Estimated by a model fitted to DFT

Calculations on tantalum replacing hafnium next to an interstitial lithium atom in monoclinic HfO2 [P21/c, monoclinic] with estimated hybrid DFT (HSE06) (remark: shallow levels aren't counted) yield a trap depth Ec − Et (-/0) of 0.11 eV. With estimated hybrid DFT (HSE06), we obtain for iron replacing indium next to silicon replacing indium in c-In2O3 (remark: shallow levels aren't counted) a trap depth Ec − Et (0/+) of 0.47 eV.